A fitted model's guesses for materials that may not exist (not first-principles results).

U3Ni13B2 (P6/mmm) by ML-r2SCAN => predicted VBM–CBM gap 0.00 eV
Ti5MnFe4(112) (P4/mmm) by ML-r2SCAN => NH3 adsorption energy (r2SCAN) -1.27 eV
largely disordered LaW/amorphous HfSiO4 interface by ML-r2SCAN (remark: a learned potential made the glass) => unrelaxed work of separation 2.93 J/m^2
Ca2Ta2O7 (110) (Fd-3m)/ZnSe (110) (F-43m) heterostructure by ML-r²SCAN+rVV10 with HSE06 band edges => hole barrier from Ca2Ta2O7 into ZnSe -0.97 eV
Hf6Mg3SiS20 (P2/c) by ML-HSE06 => predicted VBM–CBM gap 1.93 eV
Bi3(TeBr6)(SrBr3) (P6_3) by ML-r2SCAN => optical permittivity ε_opt 5.10
TaS2–1L MoS2 interface by ML-r²SCAN+rVV10 => unrelaxed work of separation W_sep 0.32 J/m^2
SiS2 (I-42d), P on Si's site by ML-HSE06 (remark: further charges may be stable) => (1−/0) defect level above the top of the valence band 2.74 eV